According to ML-r²SCAN + SOC, NbOBr3 (P-421m) has a conduction spin splitting coefficient α of 0.107 eV Å. According to ML-r²SCAN + SOC, CaHgSn2N4 (I-4) has a conduction spin splitting coefficient α of 0.128 eV Å. At the ML-r²SCAN + SOC level, BeBiAlB2O7 (Cmm2) shows a conduction spin splitting coefficient α of 0.436 eV Å. According to ML-r²SCAN + SOC, K2Be(SeO4)2·2H2O (P21/c) has a conduction spin splitting coefficient α of 0.000 eV Å. According to ML-r²SCAN + SOC, BeIn2S4 (Pnma) has a conduction spin splitting coefficient α of 0.000 eV Å. At the ML-r²SCAN + SOC level, ordered Cs1.75K0.25AgCl3 (P-1) shows a conduction spin splitting coefficient α of 0.000 eV Å. According to ML-r²SCAN + SOC, C18H10Cd2Se4O12 (C2/m) has a conduction spin splitting coefficient α of 0.000 eV Å. At the ML-r²SCAN + SOC level, C12H10Cu2N4O10 (P21/m) shows a conduction spin splitting coefficient α of 0.000 eV Å. According to ML-r²SCAN + SOC, PbFeIO6 (P312) has a conduction spin splitting coefficient α of 0.172 eV Å. At the ML-r²SCAN + SOC level, MgPb3I8 (P4bm) shows a conduction spin splitting coefficient α of 0.242 eV Å. According to ML-r²SCAN + SOC, Tl(ClO3)3 (R-3) has a conduction spin splitting coefficient α of 0.000 eV Å. At the ML-r²SCAN + SOC level, Ba2LaInSe5 (Cmc21) shows a conduction spin splitting coefficient α of 0.149 eV Å. According to ML-r²SCAN + SOC, TiAl3Bi3Br13Cl (Cmmm) has a conduction spin splitting coefficient α of 0.000 eV Å. According to ML-r²SCAN + SOC, SrThIn4Sb2P2Se18 (P-1) has a conduction spin splitting coefficient α of 0.000 eV Å. According to ML-r²SCAN + SOC, C4H8PdO8 (P21/c) has a conduction spin splitting coefficient α of 0.000 eV Å. At the ML-r²SCAN + SOC level, B2SnS4 (R-3m) shows a conduction spin splitting coefficient α of 0.000 eV Å.